Estimates, from a fitted model

# ML-estimated band-gap energy [eV]; ML-estimated modulus of rigidity [gigapascals]; ML-estimated characteristic Debye temperature [K]; ML-estimated volume per atom [Å³]
BaSe0.95S0.05: 3.41, 23.4, 207, 35.5
KSnPSe4: 1.95, 9.2, 159, 29.1
RbNdZnTe3: 1.74, 12.8, 154, 35.2
BaAl2SiSe6: 3.19, 18.9, 229, 26.1
Tl2Cd0.98Ba0.02GeTe4 [I-42m]: 0.72, 10.6, 128, 31.2
InP0.6Sb0.4: 0.60, 28.0, 247, 28.7
NaGa(WO4)2: 4.06, 39.9, 350, 12.13
Li0.3CaFe2As1.7: 0.35, 33.3, 276, 17.04
Zn0.986O0.0604Te0.6946Sb0.259: 1.04, 24.5, 230, 26.7
CsLuSe2: 3.13, 24.2, 198, 31.0
CoC3S2Br5N: 2.68, 5.7, 144, 24.9
CsAu0.9In0.1I3: 1.10, 5.9, 98.1, 42.3
CaGe3SO3: 2.46, 24.1, 299, 18.00
Cu1.9Ag0.1MoSe4: 1.32, 16.4, 195, 23.5
Sr2Ag4B6O13: 3.06, 23.6, 302, 12.75
NH4H2SbO4: 4.34, 10.7, 299, 9.84
Ni0.25Co0.75Cl2: 3.41, 12.1, 217, 21.1
Ti0.41Fe1.59O3: 1.93, 69, 566, 10.82
BaGa0.95Y0.05AlS4: 4.17, 21.5, 273, 25.2
Zr0.85V2Sn0.15O7: 2.71, 28.6, 378, 16.89
AgAl2HO3: 3.67, 61, 498, 10.30
Ga0.8B1.2O3: 5.87, 89, 710, 8.77
Bi3FO4: 2.95, 26.2, 213, 16.51
BaHgTiSe4: 1.90, 14.9, 167, 28.9